Learned estimates of DFT results for known or invented materials (not calculations).

When neutral Va_Si in SiTi2N4 (space group Cmcm) (Si-rich) is calculated with ML-DFT (r2SCAN), the E_f is 5.22 eV.
When neutral Va_P in AlIn2P3 (space group Cmcm) (P-rich) is calculated with ML-r2SCAN+rVV10, the E_f is 2.65 eV.
We ran ML-DFT (r2SCAN) on neutral Va_O in Ta11TiHfBi3O36 (space group P1) (O-rich) and found that its E_f is 4.29 eV.
When neutral Va_S in Rh3GaNa4S8 (space group R-3m) (S-rich) is calculated with ML-DFT (r2SCAN), the E_f is 2.46 eV.
We ran ML-DFT (r2SCAN) on neutral Va_Zr in Zr3Eu5S12 (space group P-62m) (Zr-rich) and found that its E_f is 7.56 eV.
We ran ML-DFT (r2SCAN) on neutral Va_O in Ru2Sr3O9 (space group R-3m) (O-rich) and found that its E_f is 0.62 eV.
When a neutral O vacancy in Ta2Mo2O11 (space group R-3m) (O-rich) is calculated with ML-r2SCAN+rVV10, the E_f is 4.47 eV.
We ran ML-DFT (r2SCAN) on neutral Va_Ti in Ti8Tl8AgH16Au7 (space group P-62m) (Ti-rich) and found that its E_f is 1.96 eV.
We ran ML-DFT (r2SCAN) on neutral Va_S in ZnB2S4O16 (space group P-1) (S-rich) and found that its E_f is 7.99 eV.
When neutral Va_Sn in SnGaSr2 (space group P21/m) (Sn-rich) is calculated with ML-DFT (r2SCAN), the E_f is 2.54 eV.
When neutral Va_Al in Al7Ru9As8 (space group Fm-3m) (Al-rich) is calculated with ML-DFT (r2SCAN), the E_f is 2.09 eV.
When neutral Va_V in VUBa2O6 (space group R-3m) (V-rich) is calculated with ML-r2SCAN+U, the E_f is 4.29 eV.